Estimated by a model fitted to DFT

Fm-3m CoSi2(111) on I-42d AgAlS2(110) | ML-predicted r2SCAN+rVV10 (remark: this method failed a lab check: work of separation) | interface separation energy 1.08 J m⁻²
P4/mbm Nb3Si2(110) on P63/mmc ZrNi3(10-10) | ML-predicted r2SCAN+rVV10 | interface separation energy 4.74 J m⁻²
cubic BN(110)/TbN(100) | ML-predicted r2SCAN+rVV10 | interface separation energy 1.15 J m⁻²
P63mc BeO(11-20) on R-3m ScAlCO(01-12) | ML-predicted r2SCAN+rVV10 | interface separation energy 1.23 J m⁻²